ML estimates for possibly hypothetical materials (not simulated directly)

amorphous Nb45Ti30Si25 oxide; ML-r2SCAN+rVV10 (remark: a learned potential made the glass); energy of formation from the elements: -2.99 eV atom⁻¹